non-crystalline SiC:H (82 at.% Si, 5 at.% C and 13 at.% H, mass density 2.190 g cm⁻³)
functional: ML-r2SCAN+rVV10
remark: a learned potential made the glass
formation energy: 0.26 eV/atom

Y8CaMg2 (Immm, no. 71)
functional: ML-DFT (r2SCAN)
plasma frequency: 1.72 eV